Calculated results with some random noise added

formula	symmetry	case	functional	remark	result
GaP	F-43m	migration of interstitial Ca, zinc-blende, charge +2	approximate r2SCAN	-	hopping barrier for long-range diffusion (in all three dimensions) 0.81 eV
Si	-	+1 state of Na in interstitial configuration, diamond-cubic	approximate r2SCAN	-	migration barrier (in all three dimensions) 0.91 eV
Al2O3	-	+1 state of diffusing Ru interstitials, θ-phase, unpaired electrons: 1	approximate r2SCAN	-	diffusion barrier (along [0 1 0]) 0.61 eV
LiTaO3	-	W interstitial in the +6 charge state, rhombohedral	approximate HSE06	In r2SCAN a form with the displaced host atom further from the guest, or the host further rearranged, lies up to 0.2 eV below the lowest compact form; In r2SCAN the search met a form with two or more host atoms on other elements' sites, 3.4 eV under the path's top; The lowest form's or the saddle's largest moves, in the smaller cell and then in HSE06, add up to over 0.8 Å, so HSE06's value is less sure	migration energy (in all three dimensions) 4.38 eV
ZrN	Fm-3m	As hopping via vacancies, rock-salt, on N's site, paired with a vacancy of N	approximate r2SCAN	-	migration barrier (in all three dimensions) 3.73 eV
WS2	-	Ti(i) in charge state +2, bulk 2H, unpaired electrons: 2	approximate HSE06	r2SCAN's barrier changed by -0.15 eV from the smaller supercell to the larger, so it may not be converged in the cell's size	migration barrier (within the (0 0 1) plane) 0.68 eV
monoclinic HfO2	-	interstitially diffusing Au with charge -1	approximate r2SCAN	The r2SCAN search in 96 sites also met a path whose top is at only about 1.6 eV	migration barrier (within the (1 0 0) plane) 2.08 eV
BeO	-	F on interstitial sites in the +1 charge state, wurtzite	approximate HSE06	At the highest saddle the closed shell isn't the lowest electronic state	migration energy (in all three dimensions) 2.76 eV